Rough figures, taken from calculations and perturbed at random.

Our approximate r2SCAN estimate of the interface segregation energy E$_{seg}$ with respect to bulk Ge for N in place of Ge or Si at the interface of Ge on Si(001) (1.69×10¹⁴ per cm²) (remark: another sort of site lies lower) is -0.5 eV.
According to approximate HSE06 with spin–orbit coupling, the conduction band offset of CdTe with respect to MgTe for MgTe/CdTe on Cd0.375Mg0.625Te(001) equals about -1.01 eV.
The approximate HSE06 number for the binding energy E$_{b}$ (neutral defects, positive means attraction) of V$_{\mathrm{C}}$-V$_{\mathrm{C}}$ in 4H-SiC (#186) is 1.57 eV.
For V$_{\mathrm{Ge}}$ in argutite (GeO$_{2}$) (remark: v_Ge can rearrange into a lower defect), the charge-state transition level (2-/3-) referenced to the VBM at the approximate HSE06 level of theory is 1.5 eV.
